Estimates for ideal, clean interfaces

Fm-3m NaBr(110)/Fd-3m Ca2Ta2O7(110)
functional: ML-estimated r²SCAN+rVV10
separation work: 0.4 J m⁻²

Fm-3m Ag(111) on Pm-3m HoHg(100)
functional: ML-estimated r²SCAN+rVV10
separation work: 2.3 J m⁻²